# Estimates from a network trained on simulations (not first-principles results)

ML-r2SCAN run on CuNi3Ge6 [I4/mmm] finished: E_f = -0.02 eV atom⁻¹
ML-r2SCAN run on Bi2In18Sc20Zr15 [P6_3/mmc] finished: E_f = -0.47 eV atom⁻¹
ML-r2SCAN run on Ga10Ti3YSi2 [P-4m2] finished: E_f = -0.43 eV atom⁻¹
ML-r²SCAN+U+rVV10 run on CoNiF4 [Cmmm] finished: E_f = -2.28 eV atom⁻¹
ML-r2SCAN run on Pt3Cu6Ga3Ta2Y [P4/mmm] finished: E_f = -0.40 eV atom⁻¹
ML-r2SCAN run on GaCdSbPo [Pm] finished: E_f = -0.19 eV atom⁻¹
ML-r2SCAN run on InCdBa [C2/m] finished: E_f = -0.49 eV atom⁻¹
ML-r2SCAN run on Pt2MgBaO6 [Pnma] finished: E_f = -1.64 eV atom⁻¹
ML-r2SCAN run on PtRuSc [P4/nmm] finished: E_f = -0.75 eV atom⁻¹
ML-r2SCAN run on Ag4Ta3Mg3 [P4/mmm] finished: E_f = -0.02 eV atom⁻¹
ML-r²SCAN+rVV10 run on ordered Cs0.5Rb0.5Ag3Si4O10 [Pm] finished: E_f = -2.24 eV atom⁻¹
ML-r²SCAN+rVV10 run on Ag4Al3Li2Cl18 [P6_3/mmc] finished: E_f = -1.35 eV atom⁻¹